Machine-learning estimates, not calculations

Compound & Symmetry & Case & Theory & Remark & Result \\
\hline
GaN & - & P_N–O_i pair & estimated HSE06 & - & binding energy (positive if they attract) (P_N(+1) + O_i(+1) → P_N–O_i(+2)) 1.71 eV \\
2H-WS2 & P6_3/mmc & As_S–Ga_W pair & surrogate HSE06 & shallow levels aren't counted & transition level above valence band (0/-1) 0.47 eV \\
4H-SiC & P63mc & P on Si's site next to Te on C's site & ML-HSE06 & - & binding energy (positive if they attract) (Fermi level at the valence band's top) -1.06 eV \\
bixbyite In2O3 & Ia-3 & Br on O's site next to a vacancy of In & surrogate HSE06 & shallow levels aren't counted & transition level above valence band (0/-2) 2.19 eV \\
HfSiO4 & I4_1/amd & Ge diffusing interstitially, zircon-type, q = -2 & ML-estimated HSE06 & - & migration barrier 0.83 eV \\
low quartz (SiO2) & - & C_i–O_i pair & ML-predicted HSE06 & shallow levels aren't counted & transition level above valence band (+2/+1) 0.6 eV \\
cubic Sc2O3 & Ia-3 & Lu on Sc's site next to S on O's site & ML-predicted HSE06 & - & binding energy (positive if they attract) (between neutral defects) 0 eV \\
cubic diamond (C) & - & Ga_C–F_i pair & ML-predicted HSE06 & shallow levels aren't counted & transition level above valence band (0/-1) 1.61 eV \\
m-ZrO2 & - & Mo_Zr–Sr_Zr pair & ML-estimated HSE06 & - & binding energy (positive if they attract) (between neutral defects) 4.47 eV \\
ZnO & - & Cu_Zn–P_O pair & estimated HSE06 & shallow levels aren't counted & transition level above valence band (+4/+3) 0.09 eV \\
diamond-cubic Ge & Fd-3m & C on Ge's site next to interstitial C & surrogate HSE06 & - & binding energy (positive if they attract) (Fermi level at the conduction band's bottom) 1.43 eV \\
zincblende BN & - & F_N–In_B pair & ML-predicted HSE06 & shallow levels aren't counted & transition level above valence band (+2/+1) 2.93 eV \\
zincblende ZnS & - & Cl_S–Zr_Zn pair & ML-HSE06 & - & binding energy (positive if they attract) (Cl_S(+1) + Zr_Zn(0) → Cl_S–Zr_Zn(+1)) 0.4 eV \\
monoclinic HfO2 & P2_1/c & Si_Hf–Li_i pair & surrogate HSE06 & - & binding energy (positive if they attract) (Si_Hf(0) + Li_i(+1) → Si_Hf–Li_i(+1)) 0.9 eV \\
Al2O3 & C2/m & Ni migration by the interstitial mechanism, θ-phase, charge +1 & estimated r2SCAN & - & migration barrier 0.16 eV \\
tetragonal TiSrO3 & I4/mcm & Li_Sr–Zn_Ti pair & ML-predicted HSE06 & - & binding energy (positive if they attract) (between neutral defects) 0.49 eV \\
AlN & - & Ti_Al–Fe_i pair & surrogate HSE06 & shallow levels aren't counted & transition level above valence band (0/-1) 4.78 eV \\
InP & - & F_P–Se_P pair & ML-HSE06 & shallow levels aren't counted & transition level above valence band (+3/+1) 0.53 eV \\
2H-MoS2 & - & Sr_Mo–Ta_Mo pair & ML-HSE06 & - & binding energy (positive if they attract) (Fermi level at the valence band's top) 0.52 eV \\
Y2O3 & Ia-3 & Ti diffusing interstitially, bixbyite, q = +1 & ML-estimated r2SCAN & - & migration barrier 1.99 eV \\
ZrSiO4 & I4_1/amd & Sn_Si–V_O pair & ML-HSE06 & shallow levels aren't counted & transition level above valence band (-1/-2) 5.66 eV \\
AlLaO3 & R-3c & Sb diffusing interstitially, rhombohedral, q = -1 & ML-r2SCAN & - & migration barrier 0.84 eV \\
Si & - & Sb_Si–Cu_i pair & ML-estimated HSE06 & shallow levels aren't counted & transition level above valence band (+1/0) 0.89 eV \\
GaP & - & Ba_Ga–Nb_Ga pair & ML-estimated HSE06 & shallow levels aren't counted & transition level below conduction band (0/-1) 0.75 eV \\
A-type La2O3 & - & Co_i–H_i pair & ML-predicted HSE06 & - & binding energy (positive if they attract) (Co_i(+3) + H_i(+1) → Co_i–H_i(+4)) -0.24 eV \\
ZnSe & - & diffusion of Zn-site Ge via Zn vacancies, q = 0 & ML-predicted r2SCAN & - & migration barrier 1.76 eV \\
CuAu-I ordered InGaAs2 & P-4m2 & Al on In's site next to N on As's site, an ordered alloy & estimated HSE06 & - & binding energy (positive if they attract) (Al_In(0) + N_As(0) → Al_In–N_As(0)) -0.03 eV \\
GaAs & - & C_As–K_i pair & estimated HSE06 & - & binding energy (positive if they attract) (Fermi level at the conduction band's bottom) 0.31 eV \\
Ag & - & diffusion of Ag-site Ta via Ag vacancies & ML-predicted r2SCAN & - & migration barrier 0.68 eV \\
ZnGaInO4 & P2/m & N_O–Nb_Ga pair, ordered mixed crystal & estimated HSE06 & - & binding energy (positive if they attract) (between neutral defects) 2.11 eV \\
SnO & P4/nmm & Mn migration by the interstitial mechanism, tetragonal, charge +1 & surrogate HSE06 & - & migration barrier 0.7 eV \\
MgO & - & Sn_Mg–Cu_i pair & ML-estimated HSE06 & shallow levels aren't counted & transition level below conduction band (+4/+3) 4.95 eV \\